{"formula": "gallium (010)/1L h-BN junction", "xc": "ML-r²SCAN+rVV10 with HSE06 band edges", "remark": "this method failed a lab check", "n-type SBH [eV]": 3.3}
{"formula": "ordered Zr₂.₅Ti₀.₅N", "sg": "No. 187", "case": "(202̄1) face", "xc": "ML-r2SCAN meta-GGA", "surface energy γ [J/m^2]": 1.9}
{"formula": "NbTe₃ bilayer", "xc": "ML-r²SCAN+rVV10", "remark": "this method failed a lab check", "work of adhesion [J/m^2]": 0.41}
{"formula": "amorphous Te81Ir19 oxide", "xc": "ML-r2SCAN meta-GGA", "remark": "a learned potential made the glass", "ε_s": 23}
{"formula": "Nb₃In contact on 3C-SiC (001)", "xc": "ML-r2SCAN meta-GGA", "interfacial energy γ [J/m^2]": 1.7}
{"formula": "Li₆Rb₅FN₂O₂", "sg": "No. 14", "xc": "ML-r²SCAN+rVV10", "hole effective mass [m0]": 8}
{"formula": "Sc₂ZnN₂H₂", "sg": "No. 60", "xc": "ML-HSE06 hybrid DFT", "predicted band gap [eV]": 2.3}
{"formula": "Co₂Te₂O₅", "sg": "No. 198", "xc": "ML-r²SCAN+rVV10", "hole effective mass [m0]": 11}
{"formula": "Cr₂SnO₄", "sg": "No. 166", "xc": "ML-r²SCAN+U and HSE06", "ε_s": 13}
{"formula": "ErUNbIn2O10", "sg": "C2/c", "xc": "ML-r2SCAN meta-GGA", "α_V/3 at 300 K [ppm/°C]": 7}
{"formula": "amorphous 31.3Sc₂O₃–50.7HfO₂–17.9La₂O₃ (mol%)", "xc": "ML-r²SCAN+rVV10", "remark": "a learned potential made the glass", "density (d) [g/cm3]": 6.5}
{"formula": "scheelite scandium phosphate", "case": "V(Sc), growth conditions most conducive to defect formation", "xc": "ML-r²SCAN with HSE06 band edges", "remark": "further charges may be stable", "defect formation energy at mid-gap [eV]": 0.8}
{"formula": "CoMo₁₆RhS₂₀", "sg": "No. 109", "xc": "ML-r2SCAN meta-GGA", "compression modulus [GPa]": 79}
{"formula": "LaRh₃ contact on In₂AsP (001)", "xc": "ML-r²SCAN with HSE06 band edges", "remark": "this method failed a lab check", "n-type SBH [eV]": -0.2}
{"formula": "amorphous Si73Al22La5 oxide", "xc": "an ML model of a learned potential", "mass per unit volume [g/cm3]": 2.5}
{"formula": "Na₂₈Pa₃AsO₂₄", "sg": "No. 166", "xc": "ML-r2SCAN meta-GGA", "m_e* [m0]": 0.7}
{"formula": "GdB2O4Br", "sg": "P21/c", "case": "(30-2) surface", "xc": "ML-r2SCAN meta-GGA", "surface energy γ [J/m^2]": 0.5}
{"formula": "ScV2O4", "sg": "P31", "case": "neutral V vacancy, V-rich", "xc": "ML-r2SCAN meta-GGA", "defect formation energy [eV]": 1.9}
{"formula": "MnZn₄", "sg": "No. 87", "case": "(101) face", "xc": "ML-r2SCAN meta-GGA", "electron work function [eV]": 4.2}
{"formula": "La₃NbO₄Se₂F₂", "sg": "No. 62", "xc": "ML-HSE06 hybrid DFT", "predicted band gap [eV]": 2.7}
{"formula": "Mg3CdS4", "sg": "P4/mmm", "xc": "ML-r2SCAN meta-GGA", "hole effective mass [m0]": 0.7}
{"formula": "amorphous Si45Ti41Ta14 oxide", "xc": "ML-r2SCAN meta-GGA", "remark": "a learned potential made the glass", "ε_s": 10}
{"formula": "SrCdSi₂P₄", "sg": "No. 82", "case": "(110) face", "xc": "ML-r2SCAN meta-GGA", "VBM depth below vacuum [eV]": 4.7}
{"formula": "amorphous Mo₇₆Ti₁₈Zr₆", "xc": "ML-r2SCAN meta-GGA", "remark": "a learned potential made the glass", "density (d) [g/cm3]": 8.7}
{"formula": "amorphous As₃₆Ge₁₃La₅₁", "xc": "ML-r²SCAN+rVV10", "remark": "a learned potential made the glass", "Young's modulus [GPa]": 51}
{"formula": "Pm-3m KTaO3(100) on Fd-3m Si(100), fit 3", "xc": "ML-r²SCAN+rVV10", "remark": "this method failed a lab check", "interfacial work of separation [J/m^2]": 1.1}
{"formula": "F-43m NbFeSb(110) on Fd-3m Si(100)", "xc": "ML-r²SCAN+rVV10 with HSE06 band edges", "valence band step from Si to NbFeSb [eV]": -0.2}
{"formula": "In3Au on amorphous HfSiO4", "xc": "ML-r2SCAN meta-GGA", "remark": "a learned potential made the glass; this method failed a lab check", "effective metal work function [eV]": 4.2}
{"formula": "KBa₁₆Cu₁₅O₂₄", "sg": "No. 8", "case": "(010) face, from the bulk band edges", "xc": "ML-HSE06 hybrid DFT", "VBM depth below vacuum [eV]": 3.7}
{"formula": "potassium lutetium tungstate", "sg": "No. 82", "xc": "ML-r2SCAN meta-GGA", "modulus of rigidity (G) [GPa]": 39}
{"formula": "monolayer Sb2Te3 on Bi(01-12)", "xc": "ML-r²SCAN+rVV10", "rigid work of separation [J/m^2]": 0.4}
{"formula": "PtTe/1L platinum diselenide junction", "xc": "ML-r²SCAN+rVV10 with HSE06 band edges", "remark": "this method failed a lab check", "n-type SBH [eV]": 0.8}